These calculated values have been blurred a little, so none is exact

According to approximate DFT (r2SCAN), interstitial zinc (Zn_i) diffusion in CaF2 (Fm-3m, No. 225) (fluorite-type, neutral charge state) has an energy barrier for three-dimensional migration of 1.28 eV.
At the approximate DFT (r2SCAN) level, interstitial nickel (Ni_i) diffusion in BN (P63/mmc, No. 194) (hexagonal, neutral charge state) shows an E_mig within the (0 0 1) plane of 0.33 eV.
According to approximate DFT (r2SCAN), vacancy-mediated nitrogen diffusion on the oxygen sublattice in Y2O3 (Ia-3, No. 206) (bixbyite, 1- charge state) (remark: At the highest saddle the closed shell isn't the lowest electronic state) has an energy barrier for three-dimensional migration of 2.46 eV.
According to approximate DFT (r2SCAN), vacancy-mediated tin diffusion on the silicon sublattice in Si (neutral charge state) (remark: In r2SCAN, at the lowest form, the triplet lies only +0.04 eV from the closed shell before it relaxes, and it has a path only in the smaller cell) has an energy barrier for three-dimensional migration of 1.19 eV.
At the approximate DFT (r2SCAN) level, vacancy-mediated platinum diffusion on the copper sublattice in Cu shows an energy barrier for three-dimensional migration of 1.2 eV.
At the approximate DFT (r2SCAN) level, vacancy-mediated boron diffusion on the gallium sublattice in GaP (3- charge state) (remark: The lowest form's or the saddle's largest moves, in the smaller cell and then in HSE06, add up to over 0.8 Å, so HSE06's value is less sure) shows an energy barrier for three-dimensional migration of 3.14 eV.
At the approximate DFT (r2SCAN) level, vacancy-mediated zinc diffusion on the indium sublattice in In2O3 (Ia-3, No. 206) (bixbyite, 4- charge state) (remark: The guest and the vacancy have formal charges of one sign, so they may repel, and be kept together only by the definition) shows an energy barrier for three-dimensional migration of 2.41 eV.
According to approximate DFT (r2SCAN), Li migration by the interstitial mechanism in Ga2O3 (C2/m) (β-phase, charge +1) has a [0 1 0] migration barrier of 0.86 eV.
According to approximate DFT (r2SCAN), vanadium migration by the interstitial mechanism in AlN (P63mc) (wurtzite, charge +2, unpaired electrons: 3) (remark: r2SCAN's barrier changed by +0.47 eV from the smaller supercell to the larger, so it may not be converged in the cell's size) has an E_mig within the (0 0 1) plane of 2.31 eV.
At the approximate DFT (r2SCAN) level, interstitial silver (Ag_i) diffusion in ZrO2 (P21/c, No. 14) (monoclinic, 1+ charge state) shows an energy barrier for three-dimensional migration of 2.57 eV.
According to approximate DFT (r2SCAN), vacancy-mediated tin diffusion on the silicon sublattice in SiC (P63mc, No. 186) (4H, 2- charge state, unpaired electrons: 2) has an E_mig within the (0 0 1) plane of 3 eV.
At the approximate DFT (r2SCAN) level, interstitial carbon (C_i) diffusion in GeO2 (P42/mnm, No. 136) (rutile, 2+ charge state) shows an energy barrier for three-dimensional migration of 3.6 eV.